Estimates for ideal, clean interfaces

## Fm-3m DyH2(110) on C2/m Nb2Se(001)
ML-estimated r2SCAN+rVV10 results
work of separation: 1.4 J/m²

## film of Co2MnSn(110) on Ti(0001)
ML-estimated r2SCAN+rVV10 results
work of separation: 4.5 J/m²

## film of AlInP2(100) [zincblende (110)] on BAs(110)
ML-estimated r2SCAN+rVV10 results
work of separation: 1.5 J/m²

## film of PrCd(100) on WO3(001)
ML-estimated r2SCAN+rVV10 results
remark: this method failed a lab check: work of separation
work of separation: 3.8 J/m²

## film of SrSn(111) on CuInO2(01-12)
ML-estimated r2SCAN+rVV10 results
remark: this method failed a lab check: work of separation
work of separation: 1.3 J/m²

## Pm-3m LaCd(100) on R-3 Pd20Te7(01-12)
ML-estimated r2SCAN+rVV10 results
work of separation: 3.2 J/m²

## film of CsHgF3(100) on GeS(100)
ML-estimated r2SCAN+rVV10 results
work of separation: 0.6 J/m²

## film of Be(0001) on ZnGa2O4(110)
ML-estimated r2SCAN+rVV10 results
remark: this method failed a lab check: work of separation
work of separation: 1.8 J/m²

## film of CaTiO3(010) on Y3TaO7(010)
ML-estimated r2SCAN+rVV10 results
work of separation: 1.4 J/m²

## film of Nb3Ge(100) on Cu(111)
ML-estimated r2SCAN+rVV10 results
work of separation: 3.3 J/m²

## film of MgH2(110) on Cs2HgO2(001)
ML-estimated r2SCAN+rVV10 results
work of separation: 0.3 J/m²

## film of Sc3InN(100) on Si2CN4(100)
ML-estimated r2SCAN+rVV10 results
remark: this method failed a lab check: work of separation
work of separation: 2 J/m²